Machine-learning estimates, not calculations

formula; functional; remark; work of separation W_sep [J/m²]
antiperovskite Ti₃AlC(100)/cubic SnTe(100) junction; surrogate r²SCAN+rVV10; this method failed a lab check: work of separation; 1.83
defect chalcopyrite ZnAl₂Se₄(100)/orthorhombic BaI₂(100) junction; surrogate r²SCAN+rVV10; -; 0.67
hexagonal Ru(10-10)/B1 NaI(110) junction; surrogate r²SCAN+rVV10; this method failed a lab check: work of separation; 0.99
orthorhombic BaAg₂(011)/tetragonal Sn(100) junction; surrogate r²SCAN+rVV10; -; 1.14
cubic Nb₃Sn(110)/rhombohedral Ba₃W₂O₉(01-12) junction; surrogate r²SCAN+rVV10; this method failed a lab check: work of separation; 1.59
P-43m Cu3TaTe4(100) on P63/mmc WSe2(0001); surrogate r²SCAN+rVV10; -; 0.41
CsCl-type PrHg(110)/tetragonal Zr₃Te(100) junction; surrogate r²SCAN+rVV10; -; 2.09
cubic YSb(100)/CsCl-type SmRh(100) junction; surrogate r²SCAN+rVV10; -; 2.35
Fm-3m CoO(100) on Pnma TlF3(010); surrogate r²SCAN+rVV10; -; 1.46
Fm-3m VN(100) on P21/c ZrO2(11-1); surrogate r²SCAN+rVV10; this method failed a lab check: work of separation; 1.59
bcc Li(110)/tetragonal Nb₅Si₃(101) junction; surrogate r²SCAN+rVV10; -; 1.99
Y(0001) on top of WC-ended W₂C(110); surrogate r²SCAN+rVV10; this method has passed no lab check, and failed one on pairs that react; 4.05
TiAl(101) on C(111) (diamond structure); surrogate r²SCAN+rVV10; this method failed its lab check; 2.19
cubic ZnS(100)/cubic CuBr(100) junction; surrogate r²SCAN+rVV10; -; 1.49
face-centered cubic Ag(100)/tetragonal Hf₂Si(211) junction; surrogate r²SCAN+rVV10; -; 2.68
cubic TiPtSn(110)/orthorhombic La₃TaO₇(001) junction; surrogate r²SCAN+rVV10; -; 1.69
Ce(111) on top of Pd₂Si(11−21); surrogate r²SCAN+rVV10; this method has passed no lab check, and failed one on pairs that react; 2.91
P-3m1 Co2AlSi2(01-11) on Fm-3m Co2MnGe(100); surrogate r²SCAN+rVV10; -; 4.24
L12 HfIr₃(100)/orthorhombic LaRh(010) junction; surrogate r²SCAN+rVV10; -; 4.11
monoclinic HfTe₃(001)/hexagonal Ru(10-10) junction; surrogate r²SCAN+rVV10; -; 2.06
hexagonal MoC(10-10)/orthorhombic YF₃(010) junction; surrogate r²SCAN+rVV10; this method failed a lab check: work of separation; 0.3
P6/mmm NbAu2(10-10) on I4/mmm BaO2(001); surrogate r²SCAN+rVV10; this method failed a lab check: work of separation; 4.64
Pm-3m ZrRu(111) on P63/mmc PtSn(10-11); surrogate r²SCAN+rVV10; -; 3.74
R-3m Bi(01-12) on Pnna SnWO4(010); surrogate r²SCAN+rVV10; this method failed a lab check: work of separation; 0.27
orthorhombic IrSi(011)/orthorhombic Zr₂Se(100) junction; surrogate r²SCAN+rVV10; -; 2.2
stannite Ag₂ZnSnS₄(001)/tetragonal WO₃(001) junction; surrogate r²SCAN+rVV10; -; 0.4
face-centered cubic Ni(111)/orthorhombic RuGa₂(010) junction; surrogate r²SCAN+rVV10; this method failed a lab check: work of separation; 3.54
B20 PdGa(110)/tetragonal CoSn₂(100) junction; surrogate r²SCAN+rVV10; -; 2.24
hexagonal NbB₂(0001)/monoclinic Te₂O₅(100) junction; surrogate r²SCAN+rVV10; this method failed a lab check: work of separation; 4.21
I-42d ZnSnP2(101) on Pna21 MgGeN2(010); surrogate r²SCAN+rVV10; -; 1.12
cubic AgBr(111)/cubic CdS(111)A junction; surrogate r²SCAN+rVV10; -; 0.86
γ-Bi₂MoO₆(110)/tetragonal MgAs₄(100) junction; surrogate r²SCAN+rVV10; -; 0.85